Estimates for ideal, clean interfaces

| crystal | theory | remark | work of separation W_sep [J m⁻²] |
|---|---|---|---|
| tetragonal TaP(101) on cubic ZrRu(100) | ML-predicted r²SCAN+rVV10 | - | 4.52 |
| ferroelectric orthorhombic ZrO₂(210) on antifluorite K₂S(110) | ML-predicted r²SCAN+rVV10 | - | 1.12 |
| hexagonal Ti₃Se₄(10-10) on orthorhombic Y₄C₅(010) | ML-predicted r²SCAN+rVV10 | - | 2.33 |
| tetragonal SnO₂(101) on cubic BaF₂(110) | ML-predicted r²SCAN+rVV10 | - | 0.96 |
| hexagonal Sr(10-11) on hexagonal NbN(10-12) | ML-predicted r²SCAN+rVV10 | - | 2.57 |
| orthorhombic Ag₂GeS₃(100) on rhombohedral TlErS₂(0001) | ML-predicted r²SCAN+rVV10 | - | 0.24 |
| Pt3Sn(111) on Sn-ended Zr2SnC(0001) (211 MAX structure) | ML-predicted r²SCAN+rVV10 | this method has passed no lab check, and failed one on pairs that react | 2.75 |
| hexagonal LaZn₅(0001) on hexagonal LiPd(0001) | ML-predicted r²SCAN+rVV10 | - | 3.16 |
| Pm-3m YAg(100) on I-4 ZnGa2S4(100) | ML-predicted r²SCAN+rVV10 | this method failed a lab check: work of separation | 2.89 |
| tetragonal CoPt(001) on tetragonal Cu₂HgGeS₄(001) | ML-predicted r²SCAN+rVV10 | this method failed a lab check: work of separation | 2.79 |
| B2 VTc(110) on tetragonal AgGaS₂(101) | ML-predicted r²SCAN+rVV10 | this method failed a lab check: work of separation | 2.47 |
| CsCl-type ThTe(110) on cubic GaSb(110) | ML-predicted r²SCAN+rVV10 | this method failed a lab check: work of separation | 1.25 |
| cubic LuPd(110) on cubic TaN(100) | ML-predicted r²SCAN+rVV10 | - | 2.01 |
| Fm-3m LiH(100) on P21/c Ag2SiS3(001) | ML-predicted r²SCAN+rVV10 | - | 0.47 |
| cubic ZnGa₂O₄(100) on cubic ZnSe(100) | ML-predicted r²SCAN+rVV10 | - | 1.72 |
| trigonal BaMg₂P₂(0001) on cubic RbF(100) | ML-predicted r²SCAN+rVV10 | - | 0.67 |